# Neural-network predictions for real and hypothetical materials (not calculations)

Compound, Functional, Remark, Electron barrier from the first layer into the second [eV]
Zn0.5Cd0.5Se/InAs heterojunction on a (110) InAs substrate, ML-HSE06 + SOC, this method failed a lab check, -0.35
AlP0.25Sb0.75/Al0.6875Ga0.3125As0.5Sb0.5 heterojunction on a (001) GaAs substrate, ML-HSE06 + SOC, this method failed a lab check, 0.25
Zn0.1875Cd0.8125Se/InP0.125Sb0.875 on In0.5625Al0.4375Sb(001), ML-HSE06 + SOC, this method failed a lab check, 0.15
AlAs0.3125P0.6875/In0.1875Al0.75Ga0.0625As heterojunction on a (001) GaP substrate, ML-HSE06 + SOC, this method failed a lab check, 0.11